Estimated by a model fitted to DFT

According to ML-estimated r2SCAN+rVV10, P4mm BaTiO3(100) on Pnnm In4Se3(010) has a W$_{sep}$ of 0.5 J/m^2.
According to ML-estimated r2SCAN+rVV10, Fm-3m Rh(111) on P42/mnm TiO2(101) (remark: this method failed a lab check: work of separation) has a W$_{sep}$ of 1.6 J/m^2.
At the ML-estimated r2SCAN+rVV10 level, Fm-3m ZrO2(111) on P63/m Ba4Ta2O9(0001) shows a W$_{sep}$ of 0.4 J/m^2.
At the ML-estimated r2SCAN+rVV10 level, Pnma Ru4Si3(001) on P-3m1 SrZn2P2(10-11) (remark: this method failed a lab check: work of separation) shows a W$_{sep}$ of 1.7 J/m^2.
According to ML-estimated r2SCAN+rVV10, P-3m1 Mg3Sb2(10-11) on P-421m BaS3(100) has a W$_{sep}$ of 0.6 J/m^2.
According to ML-estimated r2SCAN+rVV10, the MoO$_2$ (10$\bar{1}$) [P2$_1$/c]/SrHg (111) [Pm$\bar{3}$m] interface has a W$_{sep}$ of 1.9 J/m^2.
At the ML-estimated r2SCAN+rVV10 level, the GaAs (100) [F$\bar{4}$3m]/CuInO$_2$ (11$\bar{2}$0) [R$\bar{3}$m] interface shows a W$_{sep}$ of 1.2 J/m^2.
At the ML-estimated r2SCAN+rVV10 level, the Pt$_3$Ge$_2$ (101) [Pnma]/HfSi (001) [Pnma] interface shows a W$_{sep}$ of 3.1 J/m^2.
At the ML-estimated r2SCAN+rVV10 level, the YCu$_5$ (0001) [P6/mmm]/Cu$_2$CdSiTe$_4$ (001) [I$\bar{4}$2m] interface (remark: this method failed a lab check: work of separation) shows a W$_{sep}$ of 1.7 J/m^2.
According to ML-estimated r2SCAN+rVV10, CuPd (110) on top of Pd-terminated delafossite-structured PdCoO$_2$ (0001) (remark: this method has passed no lab check, and failed one on pairs that react) has a W$_{sep}$ of 4.2 J/m^2.
At the ML-estimated r2SCAN+rVV10 level, the PaN (100) [Fm$\bar{3}$m]/YNi$_2$ (100) [Fd$\bar{3}$m] interface shows a W$_{sep}$ of 3 J/m^2.
According to ML-estimated r2SCAN+rVV10, Cmc21 Cs2Se3(110) on P-3m1 SrMg2Sb2(0001) has a W$_{sep}$ of 0.4 J/m^2.
At the ML-estimated r2SCAN+rVV10 level, R-3m KErS2(10-14) on F-43m SiGe(110) shows a W$_{sep}$ of 0.8 J/m^2.
At the ML-estimated r2SCAN+rVV10 level, the Sc$_5$Si$_3$ (10$\bar{1}$0) [P6$_3$/mcm]/Ba$_3$P$_4$ (010) [Fdd2] interface (remark: this method failed a lab check: work of separation) shows a W$_{sep}$ of 1.4 J/m^2.
At the ML-estimated r2SCAN+rVV10 level, the WB (001) [I4$_1$/amd]/Pt$_2$Si (101) [I4/mmm] interface shows a W$_{sep}$ of 2.8 J/m^2.
At the ML-estimated r2SCAN+rVV10 level, Os(0001) on VC(110) (rock salt structure) (remark: this method has passed no lab check, and failed one on pairs that react) shows a W$_{sep}$ of 5.4 J/m^2.